F7 Mn1 Rb3 (110) (P4/mbm), from the bulk band edges
functional: ML-r2SCAN+U
E_vac − E_VBM: 6.24 eV

Au1 Cs1 O1 Se1 (113) (Cmme), from the bulk band edges
functional: ML-r²SCAN
E_vac − E_VBM: 4.64 eV

S3 Si1 Sn2 (100) (P-1), from the bulk band edges
functional: ML-HSE
E_vac − E_VBM: 5.00 eV

BaIn4Cu4Se2S8 (P21), (100) surface, from the bulk band edges
functional: ML-HSE
E_vac − E_VBM: 5.57 eV

K3LiPa2S6 (C2/m), (20-1) surface, from the bulk band edges
functional: ML-r2SCAN+rVV10
E_vac − E_VBM: 2.50 eV

Ba2BiCoO5 (P21/c), (211) surface, from the bulk band edges
functional: ML-HSE
E_vac − E_VBM: 5.20 eV

ZnFeF4 (Cmmm), (132) surface, from the bulk band edges
functional: ML-r2SCAN+U
E_vac − E_VBM: 5.90 eV

CsKSe2 (Pmmn), (001) surface, from the bulk band edges
functional: ML-HSE
E_vac − E_VBM: 3.35 eV

Cu2 Se4 Si1 Sn1 (10-10) (P3_121), from the bulk band edges
functional: ML-HSE
E_vac − E_VBM: 5.39 eV

Ir1 O16 Zr7 (010) (Pbca), from the bulk band edges
functional: ML-HSE
E_vac − E_VBM: 6.95 eV

Er1 H1 Se1 (11-20) (P-6m2), from the bulk band edges
functional: ML-r²SCAN
remark: 4f levels left out
E_vac − E_VBM: 4.62 eV

Ca1 Cd6 Rh2 S3 Si4 Te9 (10-1) (C2/c), from the bulk band edges
functional: ML-r²SCAN
E_vac − E_VBM: 5.26 eV

Al1 Na1 P2 Rb2 (011) (Ibam), from the bulk band edges
functional: ML-HSE
E_vac − E_VBM: 3.69 eV

Mo1 O3 (110) (Pnma), from the bulk band edges
functional: ML-r²SCAN
E_vac − E_VBM: 8.65 eV

Ca2 Hf7 O16 (0001) (P-31m), from the bulk band edges
functional: ML-r²SCAN
E_vac − E_VBM: 6.48 eV

O1 Sr1 (11-20) (P6_3mc), from the bulk band edges
functional: ML-HSE
E_vac − E_VBM: 4.15 eV

TaTiCu7O9 (Pm), (001) surface, from the bulk band edges
functional: ML-r²SCAN
E_vac − E_VBM: 5.18 eV

Ga1 Li1 S2 (001) (I-42d), from the bulk band edges
functional: ML-r²SCAN
E_vac − E_VBM: 6.71 eV

As1 La1 O4 (11-3) (P2_1/c), from the bulk band edges
functional: ML-r²SCAN
E_vac − E_VBM: 7.73 eV

Be2 C1 O4 (10-14) (R-3), from the bulk band edges
functional: ML-HSE
E_vac − E_VBM: 8.97 eV

CrHf7O16 (P1), (001) surface, from the bulk band edges
functional: ML-HSE
E_vac − E_VBM: 7.78 eV

CsScTe2 (P-3m1), (10-14) surface, from the bulk band edges
functional: ML-HSE
E_vac − E_VBM: 4.18 eV

Cu1 F1 Pb1 Te1 (102) (P4/nmm), from the bulk band edges
functional: ML-r²SCAN
E_vac − E_VBM: 4.15 eV

Ag1 In1 Mg2 S4 (101) (I-42m), from the bulk band edges
functional: ML-HSE
E_vac − E_VBM: 6.68 eV

Bi1 Cr2 O8 Y1 (100) (F222), from the bulk band edges
functional: ML-r2SCAN+U
E_vac − E_VBM: 5.63 eV

Br1 Cl1 Sn1 (001) (Pnma), from the bulk band edges
functional: ML-r2SCAN+rVV10
E_vac − E_VBM: 6.48 eV

Ruddlesden–Popper Ba3Sn2O7 (100), from the bulk band edges
functional: ML-r²SCAN
E_vac − E_VBM: 4.80 eV

C16H36Ag2N8O8 (010) (P-1), from the bulk band edges
functional: ML-r2SCAN+rVV10
E_vac − E_VBM: 5.19 eV

Ca1 F2 I4 Zn2 (101) (P2), from the bulk band edges
functional: ML-HSE
E_vac − E_VBM: 7.02 eV

Rb1 Se3 Tl1 Zr1 (100) (P2_1/m), from the bulk band edges
functional: ML-r2SCAN+rVV10
E_vac − E_VBM: 3.57 eV

Al1 N2 Na3 P6 Sr9 (001) (C2/m), from the bulk band edges
functional: ML-r²SCAN
E_vac − E_VBM: 2.34 eV

Nd2O2S (P-3m1), (01-12) surface, from the bulk band edges
functional: ML-r²SCAN
remark: 4f levels left out
E_vac − E_VBM: 5.50 eV